* largely disordered Hf$_3$Ru/a-Al$_2$O$_3$: ML-DFT (r2SCAN) (remark: a learned potential made the glass) unrelaxed interfacial separation energy per unit area 4.13 J m-2
* Co$_3$Ca/a-HfO$_2$: ML-DFT (r2SCAN) (remark: a learned potential made the glass) unrelaxed interfacial separation energy per unit area 2.51 J m-2
* Be$_3$La/a-ZrO$_2$: ML-DFT (r2SCAN) (remark: a learned potential made the glass) unrelaxed interfacial separation energy per unit area 3.24 J m-2
* Ta$_3$Ti/a-HfSiO$_4$: ML-DFT (r2SCAN) (remark: a learned potential made the glass) unrelaxed interfacial separation energy per unit area 2.63 J m-2
* Rh/a-ZrO$_2$: ML-DFT (r2SCAN) (remark: a learned potential made the glass) unrelaxed interfacial separation energy per unit area 1.76 J m-2
* Co$_3$Sr/a-HfSiO$_4$: ML-DFT (r2SCAN) (remark: a learned potential made the glass) unrelaxed interfacial separation energy per unit area 1.83 J m-2
* crystalline Ta$_3$Nb/a-Al$_2$O$_3$: ML-DFT (r2SCAN) (remark: a learned potential made the glass) unrelaxed interfacial separation energy per unit area 3.23 J m-2
* crystalline MoAlN2 on amorphous HfSiO4 with 2 O/nm² between them: ML-DFT (r2SCAN) (remark: a learned potential made the glass) unrelaxed interfacial separation energy per unit area 2.55 J m-2